Output of a DFT surrogate for real and hypothetical materials:

1. GaN/MgZnO (Mg fraction 0.0625) heterostructure (substrate: GaN(0001)): ML-HSE06 with spin–orbit coupling (remark: this method failed a lab check) barrier height for electrons going from GaN to Mg₀.₀₆₂₅Zn₀.₉₃₇₅O -0.29 eV
2. In₀.₁₈₇₅Ga₀.₈₁₂₅As₀.₅₆₂₅P₀.₄₃₇₅/GaAsP (P fraction 0.4375) heterostructure (substrate: InP(001)): ML-HSE06 with spin–orbit coupling (remark: this method failed a lab check) barrier height for electrons going from In₀.₁₈₇₅Ga₀.₈₁₂₅As₀.₅₆₂₅P₀.₄₃₇₅ to GaAs₀.₅₆₂₅P₀.₄₃₇₅ 0.13 eV